Estimates only: a machine-learned model predicted what each named method would give, and no value below is a calculation or measurement. Some random noise has been added.

Checked the ML-r2SCAN solute segregation energy (energy with the dopant at its preferred interface site less that with it in the semiconductor) for one Na atom in an interstitial position in the interfacial region of PdGa5/Si(110) (remark: an idealized interface) and got -1.8 eV.
Property: defect-defect binding energy; system: an extra Co atom between lattice sites in the first coordination shell of the B_i defect in rutile TiO2 (remark: all defects neutral); ML-HSE06 value: -1.0 eV.
For the pair binding energy (neutral charge states, negative if unbound) of a single Cd atom replacing Ge as a nearest neighbour of an extra Li atom between lattice sites in SiGe, ordered as zinc blende (the real alloy is random), ML-HSE06 yields about 1.8 eV.
[ML-HSE06] The binding energy (energy released when two neutral defects form a neutral pair) for an extra C atom between lattice sites next to the Sc interstitial in GaAs (F-43m) is 2.4 eV.
Note that the ML-r2SCAN film-substrate work of separation (including relaxation, with the impurity remaining on the surface where it is more stable) for the Ir(001)/zircon-type ZrSiO4(100) boundary decorated with 1.0e15 F atoms per square centimetre (remark: not checked against measurements) is about 0.7 J/m2.
Entry for the Au(111)/O-ended delafossite-type PdCoO2(0001) boundary decorated with S at a coverage of 0.86 ML (remark: this method has passed no lab check, and failed one on pairs that react): ML-r2SCAN+rVV10 interfacial work of separation = 0.7 J/m2.
